# Surrogate-model predictions for real and hypothetical materials (not first-principles results)

ML-HSE06+SOC run on Ga0.1875Al0.8125As/GaAs, coherently strained to (001)-oriented Al0.125Ga0.875As (remark: this method failed a lab check) finished: CBO (second layer − the first layer) = -0.19 eV
ML-HSE06+SOC run on GaSb/Al0.75In0.25As, coherently strained to (110)-oriented Cd0.25Mg0.75Se (remark: this method failed a lab check) finished: VBO (first layer − the second layer) = 1.11 eV